Surrogate-model predictions

When a Pa3̄ CuS₂(110)/P6₃/mmc PtSb(101̄0) junction is calculated with ML-estimated r²SCAN+rVV10, the work of interfacial separation is 0.7 J/m2.

When P63/mmc TiSe(10-10) on Cmcm YSi(111) is calculated with ML-estimated r²SCAN+rVV10, the work of interfacial separation is 1.2 J/m2.

We ran ML-estimated r²SCAN+rVV10 on an I4/mmm Na₂HgO₂(001)/Pa3̄ SrN₂O₆(100) junction and found that its work of interfacial separation is 0.3 J/m2.

We ran ML-estimated r²SCAN+rVV10 on an Ibam Na₃AgO₂(110)/Fm3̄m SrS(100) junction and found that its work of interfacial separation is 0.6 J/m2.

When a R3̄m As(0001)/Fm3̄m NaI(100) junction is calculated with ML-estimated r²SCAN+rVV10 (remark: this method failed a lab check: work of separation), the work of interfacial separation is 0.2 J/m2.

We ran ML-estimated r²SCAN+rVV10 on a Pm3̄m TiIr₃(111)/Cmc2₁ Si₂N₂O(110) junction (remark: this method failed a lab check: work of separation) and found that its work of interfacial separation is 2.8 J/m2.

We ran ML-estimated r²SCAN+rVV10 on I4/mcm Ta2Ni(110) on R-3m PdCoO2(01-15) and found that its work of interfacial separation is 4.7 J/m2.

We ran ML-estimated r²SCAN+rVV10 on a Fm3̄m Pb(100)/Cmcm CaAg(111) junction and found that its work of interfacial separation is 1.2 J/m2.

We ran ML-estimated r²SCAN+rVV10 on a P6₃/mmc NiSb(101̄1)/P4̄m2 AlInAs₂(100) [zincblende (110)] junction (remark: this method failed a lab check: work of separation) and found that its work of interfacial separation is 1.5 J/m2.

When the Ir(001)/MnP-structured NiSi(210) interface is calculated with ML-estimated r²SCAN+rVV10 (remark: this method has passed no lab check, and failed one on pairs that react), the work of separation (WoS) is 4.6 J/m2.

We ran ML-estimated r²SCAN+rVV10 on a Pm3̄m TiRe(100)/P6/mmm LaZn₅(112̄1) junction and found that its work of interfacial separation is 3.8 J/m2.

When a F4̄3m ScNiBi(100)/Fm3̄m RbF(100) junction is calculated with ML-estimated r²SCAN+rVV10, the work of interfacial separation is 0.5 J/m2.